All values below are estimates from a machine-learned model of what the named method would give, not calculations or measurements. Some random noise has been added.

When an extra silver atom between lattice sites held at the vacancy-dopant cluster InV in α-Ge is treated with ML-HSE06, the trap binding energy (last interstitial only, all species neutral, positive if trapped) is about 2.70 eV.
ML-HSE06 binding energy (positive if they attract) (between neutral defects) for Cu incorporated on the Ge sublattice neighboring interstitial Zn in zinc-blende SiGe (an ordered alloy): 1.8 eV.
The binding energy (positive if they attract) (between neutral defects) that ML-HSE06 assigns to the gallium-iron pair (Ga(Ge)–Fe(i)) in zinc-blende SiGe (ordered alloy structure) is about 1.2 eV.
The ML-HSE06 functional places the neutral-interstitial binding energy for the complex formed when one molybdenum atom in an interstitial position joins the Sb4V complex in diamond-cubic Ge (Fd-3m) at about 1.6 eV.
ML-HSE06 | a Sc substitutional on Ge complexed with a Sb substitutional on Ge in zinc-blende SiGe (compositionally ordered alloy) | E_bind (energy cost of separating the pair) for neutral pair from neutral constituents | 1.28 eV
